Surrogate-model predictions

Q: What does ML-predicted HSE give for N on Si's site next to interstitial Mn in diamond cubic Si (Fd-3m)?
A: The association energy (energy cost of separating the pair) for neutral pair from neutral constituents is 2.29 eV.

Task: estimate the ML-predicted HSE result for an As$_{\mathrm{In}}$-Y$_{\mathrm{In}}$ pair in bixbyite In$_{2}$O$_{3}$ (Ia$\bar{3}$, cubic).
Answer: association energy (energy cost of separating the pair) for As$_{\mathrm{In}}^{0}$ + Y$_{\mathrm{In}}^{0}$ → (As$_{\mathrm{In}}$-Y$_{\mathrm{In}}$)$^{0}$ 0.21 eV

Q: What does surrogate HSE give for an In$_{\mathrm{Ga}}$-Y$_{\mathrm{Ga}}$ pair in hexagonal GaN?
A: The association energy (energy cost of separating the pair) for In$_{\mathrm{Ga}}^{0}$ + Y$_{\mathrm{Ga}}^{0}$ → (In$_{\mathrm{Ga}}$-Y$_{\mathrm{Ga}}$)$^{0}$ is -0.05 eV.

Q: What does estimated HSE give for a Se$_{\mathrm{Si}}$-v$_{\mathrm{C}}$ pair in 4H-SiC?
A: The association energy (energy cost of separating the pair) for Fermi level at the valence band maximum is -0.96 eV.

Task: estimate the surrogate HSE result for a Be$_{\mathrm{Al}}$-O$_{\mathrm{i}}$ pair in α-Al$_{2}$O$_{3}$ (R$\bar{3}$c, rhombohedral).
Answer: association energy (energy cost of separating the pair) for neutral pair from neutral constituents 1.6 eV

Q: What does ML-HSE give for a Mg$_{\mathrm{Hf}}$-K$_{\mathrm{i}}$ pair in ferroelectric orthorhombic HfO$_{2}$?
A: The association energy (energy cost of separating the pair) for Mg$_{\mathrm{Hf}}^{0}$ + K$_{\mathrm{i}}^{+}$ → (Mg$_{\mathrm{Hf}}$-K$_{\mathrm{i}}$)$^{+}$ is 0.83 eV.

Task: estimate the surrogate HSE result for a Fe$_{\mathrm{Al}}$-Y$_{\mathrm{Al}}$ pair in wurtzite AlN (P6$_{3}$mc, hexagonal).
Answer: association energy (energy cost of separating the pair) for neutral pair from neutral constituents 0.09 eV

Q: What does ML-predicted HSE give for an I$_{\mathrm{O}}$-Sb$_{\mathrm{Ga}}$ pair in monoclinic Ga$_{2}$O$_{3}$?
A: The association energy (energy cost of separating the pair) for I$_{\mathrm{O}}^{+}$ + Sb$_{\mathrm{Ga}}^{2+}$ → (I$_{\mathrm{O}}$-Sb$_{\mathrm{Ga}}$)$^{3+}$ is -1.01 eV.

Task: estimate the ML-HSE result for Al on Cd's site next to interstitial C in zinc-blende CdTe (F-43m).
Answer: association energy (energy cost of separating the pair) for Fermi level at the conduction band minimum 0.41 eV

Task: estimate the surrogate HSE result for a Ga$_{\mathrm{As}}$-Sn$_{\mathrm{In}}$ pair in CuAu-type In$_{0.5}$Ga$_{0.5}$As (chemically ordered alloy).
Answer: association energy (energy cost of separating the pair) for neutral pair from neutral constituents 1.13 eV

Q: What does surrogate HSE give for Mg on Hf's site next to interstitial O in HfZrO4 (Pc) (an ordered alloy)?
A: The association energy (energy cost of separating the pair) for Fermi level in the middle of the gap is -0.12 eV.

Task: estimate the ML-predicted HSE result for Al on C's site next to Mo on C's site in C (Fd-3m).
Answer: association energy (energy cost of separating the pair) for Al$_{\mathrm{C}}^{-}$ + Mo$_{\mathrm{C}}^{+}$ → (Al$_{\mathrm{C}}$-Mo$_{\mathrm{C}}$)$^{0}$ 1.24 eV

Q: What does ML-predicted HSE give for Sr on Ge's site next to interstitial Fe in rutile GeO2 (P42/mnm)?
A: The association energy (energy cost of separating the pair) for Fermi level at the valence band maximum is 0.39 eV.

Task: estimate the ML-estimated HSE result for a Hf$_{\mathrm{Si}}$-Cu$_{\mathrm{i}}$ pair in orthorhombic Si$_{2}$N$_{2}$O (Cmc2$_{1}$, orthorhombic).
Answer: association energy (energy cost of separating the pair) for Hf$_{\mathrm{Si}}^{0}$ + Cu$_{\mathrm{i}}^{+}$ → (Hf$_{\mathrm{Si}}$-Cu$_{\mathrm{i}}$)$^{+}$ 0.45 eV

Task: estimate the estimated HSE result for a S$_{\mathrm{N}}$-Ti$_{\mathrm{Si}}$ pair in beta-Si$_{3}$N$_{4}$.
Answer: association energy (energy cost of separating the pair) for S$_{\mathrm{N}}^{+}$ + Ti$_{\mathrm{Si}}^{-}$ → (S$_{\mathrm{N}}$-Ti$_{\mathrm{Si}}$)$^{0}$ 1.27 eV

Q: What does ML-estimated HSE give for an Al$_{\mathrm{Zn}}$-Br$_{\mathrm{O}}$ pair in B4 ZnO?
A: The association energy (energy cost of separating the pair) for Fermi level at the conduction band minimum is -0.83 eV.